Rough figures, taken from calculations and perturbed at random.

Note on F on O's site next to Sn on Si's site in alpha-quartz SiO2 (P3221) (remark: the host may rearrange around F_O–Sn_Si(-1)): binding energy (positive if they attract) (Fermi level at the conduction band's bottom) with approximate DFT-HSE06 is about 1.4 eV.
Estimated partition energy (inside Si0.5Ge0.5 less inside Si) for an interstitial O atom at the Si$_{0.5}$Ge$_{0.5}$-on-Si(001) interface (1.69×10¹⁴ atoms/cm²) (remark: the alloy is an ordered stand-in) (approximate DFT-HSE06): about -0.13 eV.
If you need the binding energy (positive if they attract) (S_O(0) + Ta_Hf(0) → S_O–Ta_Hf(0)) for S at the O position paired with Ta at the Hf position (S$_\text{O}$–Ta$_\text{Hf}$) in monoclinic HfO$_{2}$ (No. 14) (remark: a level of S_O–Ta_Hf may be missing), approximate DFT-HSE06 gives 0.32 eV.
With approximate DFT-HSE06, the partition energy (inside Si0.75Ge0.25 less inside Si) for an interstitial Br atom at the Si$_{0.75}$Ge$_{0.25}$-on-Si(110) interface (1.19×10¹⁴ atoms/cm²) (remark: another sort of site lies lower; the alloy is an ordered stand-in) is -0.17 eV.
For Pb in place of Ge or Si at the interface of Si0.5Ge0.5 on Si(001) (0.84×10¹⁴ per cm²) (remark: the alloy is an ordered stand-in), we find the approximate DFT-r2SCAN segregation energy (from the interior of Si) to be about 0.02 eV.
Approximate DFT-HSE06 predicts the binding energy (positive if they attract) (between neutral defects) for Y at the La position paired with Y at the La position (Y$_\text{La}$–Y$_\text{La}$) in hexagonal La$_{2}$O$_{3}$ to be about -0.03 eV.
Approximate DFT-r2SCAN puts the top of the highest hop in which the guest moves for vacancy-mediated S diffusion on the As sublattice in AlAs (doubly negative) at 2.3 eV.
Note on the W$_{0.25}$Mo$_{0.75}$Te$_{2}$/PtTe$_{2}$ vdW heterojunction: electron barrier from the lower sheet into the upper with approximate r2SCAN+rVV10 with HSE06 band edges is about 0.6 eV.
Using approximate DFT-HSE06, we find that the binding energy (positive if they attract) (between neutral defects) for Ge at the Ga position paired with Li at the Ga position (Ge$_\text{Ga}$–Li$_\text{Ga}$) in GaN is 3.6 eV.
Approximate DFT-HSE06 segregation energy (from the interior of Si) for the Si$_{0.5}$Ge$_{0.5}$/Si(111) heterojunction with N on an interfacial Ge or Si site (1.95×10¹⁴ atoms/cm²) (remark: another sort of site lies lower; the alloy is an ordered stand-in): -0.19 eV.
The approximate PBE0 prediction for the binding energy (positive if they attract) (Mg_Zn(0) + v_O(+2) → Mg_Zn–v_O(+2)) of Mg on Zn's site next to a vacancy of O in wurtzite ZnO (P63mc) is about -0.26 eV.
The approximate r2SCAN+rVV10 result for the work of separation of P213 FeSi(110) on F-43m AlP(110) is about 1.82 J/m².
In the approximate r2SCAN+rVV10 description of P-4m2 Si3Ge(112) [diamond structure (110)] on Ia-3 Gd2O3(110), the work of separation is about 1.57 J/m².
